To the reader: each result here is what a machine-learned model estimates the named functional would give, not a calculation or measurement. Some random noise has been added.

Property: relaxed adhesion energy (work per area to split the interface, minimized over which surface keeps the impurity); system: Ir(111) on ZnO(10-10) (wurtzite structure) with Ti impurities at 1.4e15 cm⁻² where the two meet (remark: not checked against measurements); estimated r2SCAN value: 3.0 J/m2.
For the 1NN complex of the Bi_Zr substitutional defect with the O vacancy in ZrSiO4 (I41/amd), the pair dissociation energy (energy needed to split the neutral pair into isolated neutral defects) at the estimated HSE06 level of theory is about 2.7 eV.
Turning to orthorhombic Si2N2O containing the Sb_O substitutional defect and substitutional As on the Si site as nearest neighbours, the estimated HSE06 pair dissociation energy (energy needed to split the neutral pair into isolated neutral defects) amounts to 4.19 eV.
In the case of the W(110)/Fe2P-type Pd2Si(11-21) stack with O at an areal density of 13.2 nm^-2 between the layers (remark: not checked against measurements), the relaxed work of adhesion from estimated r2SCAN is 0.44 J/m².
Note that the estimated r2SCAN dopant segregation energy for substitutional In on the Si site where Y2In meets Si(111) (remark: an idealized interface) is -2.0 eV.
For the In(101)/TiSi(001) (FeB structure) junction incorporating 5.9 atoms/nm² of Cl (remark: not checked against measurements), the relaxed work of separation (cost per unit area of detaching the film, with the impurity on the more favourable face) at the estimated r2SCAN level of theory is about 0.51 J/m2.
The value we adopt for the estimated HSE06 pair binding energy (neutral charge states, negative if unbound) of the nearest-neighbour configuration of an interstitial Fe atom and Mg occupying one Ge site in SiGe is 1.8 eV.
In this work, the complex binding energy (sum of the two neutral formation energies minus that of the neutral pair) for the nearest-neighbour configuration of a single S interstitial and As substituting for Ge in SiGe, ordered as zinc blende (the real alloy is random) at the estimated HSE06 level is 0.8 eV.
For Ti on the Cu sublattice immediately neighbouring Bi at a site normally held by O in cuprite Cu2O, estimated HSE06 gives the association energy (energy released on pairing, with all species neutral) as 2.1 eV.
In estimated HSE06, the binding energy (separated minus paired, all defects neutral) associated with substitutional H next to Ni at an interstitial site in Si (Fd-3m) is 3.2 eV.
In the estimated r2SCAN description of Au(001) on IrO2(100) (rutile structure) with 0.40 ML of B where the two meet (remark: not checked against measurements), the work of separation is about 0.8 J/m².
